Estimates, from a fitted model

# ML-estimated melting temperature [K]; ML-estimated thermal conductivity κ [W/(m K)]
ErSb3Cl12: 473, 0.489
Bi1.8Sb0.2Te1.85S1.15: 909, 0.70
Zr5Ga3 (P63/mcm): 1950, 5.2
Fe2Co: 1736, 111
Sc5Ge3: 2257, 3.56
orthorhombic Ba2Al (No. 62): 873, 1.02
orthorhombic IN (No. 36): 341, 2.44
Cs3MgSe3C4N5: 604, 0.99